# Output of a DFT surrogate for possibly hypothetical materials (not first-principles results)

ML-r²SCAN+rVV10 with HSE06 band edges run on Cmcm vanadium monoboride (010)/I-42m Cu2CdSnTe4 (101) interface (remark: this method failed a lab check) finished: Ec − EF at the interface = 0.1 eV
ML-r²SCAN+rVV10 run on a-Al–Hf–B–Y–O–N (23.4 at.% Al, 8.8 at.% Hf, 6.3 at.% B, 3.3 at.% Y, 40.8 at.% O and 17.5 at.% N) (remark: a learned potential made the glass) finished: dens. = 4.9 g/cm³
ML-r²SCAN+rVV10 with HSE06 band edges run on P3_121 barium zincate (01-12)/I4_1/a strontium tungstate (001) heterojunction finished: VBO (film relative to the substrate) = 1.8 eV
ML-r2SCAN meta-GGA run on Li6Mg3Se4S2 [Cc] (remark: without LO-TO splitting) finished: top zone-centre optical mode = 418 1/cm
ML-r²SCAN+rVV10 run on K2RbThBr8Cl [I4_1/amd] finished: valence-band hole effective mass = 3.2 m_0
ML-r²SCAN+rVV10 run on Fm-3m lithium antimonide (100) covered by P6_3/mmc ruthenium (10-10) (remark: this method failed a lab check) finished: ideal work of separation (W_sep) = 2.2 J/m²
ML-HSE06 hybrid DFT run on Ba2CuF6 [Cmce] finished: high-frequency dielectric constant = 2.4
ML-r2SCAN meta-GGA run on Sc3VB4S (01-13) [P-3m1] finished: work function Φ = 3.6 eV
ML-r2SCAN meta-GGA run on Ti2CuAl5 [Pbam], neutral Al vacancy, Al-rich finished: formation energy = 1.8 eV
ML-r2SCAN meta-GGA run on ScAl3 [Pm-3m], (110) surface finished: work function Φ = 4.0 eV
ML-r2SCAN meta-GGA run on SrGaSnH [P3m1] finished: static k value = 20
ML-RPBE run on HfZrF (100) [C2/m] finished: DFT-RPBE adsorption energy E_ads of H = -0.5 eV
ML-r²SCAN with HSE06 band edges run on Ag4HgGe2Te7 [Cc], Ge vacancy, in the growth that favours it most (remark: further charges may be stable) finished: formation energy with the Fermi level at midgap = 1.3 eV
ML-r²SCAN+rVV10 with HSE06 band edges run on 1L-InSe contacted by PdBi2 (remark: this method failed a lab check) finished: Ec − EF at the interface = 0.1 eV
ML-r²SCAN+rVV10 run on Mg3As4Sb2 (001) [P-1] finished: surface formation energy = 0.5 J/m²
ML-PBEsol+SOC run on MoCu2Cr2 [P-3m1] finished: intrinsic resistivity at 300 K = 36 μΩ cm